# Output of a DFT surrogate for real and hypothetical materials

With ML-r²SCAN+rVV10, we obtain for amorphous Ge13S26Se61 (remark: a learned potential made the glass) a Young's modulus of 11.3 GPa.
With an ML model of a dielectric-dependent hybrid+SOC, we obtain for NaNbSe3/SrTi0.75Ge0.25O3 on NaTa0.25Nb0.75O3(001) (remark: this method failed a lab check) a valence band offset (NaNbSe3 relative to SrTi0.75Ge0.25O3) of 0.10 eV.
Calculations on the (010) surface of Cu2Ga4Te7 (C2) (from the bulk band edges) with ML-hybrid DFT (HSE06) yield an E_vac − E_VBM of 5.13 eV.
With ML-DFT-PBEsol, we obtain for the (001) surface of FeTa (Pmma) a WF of 4.71 eV.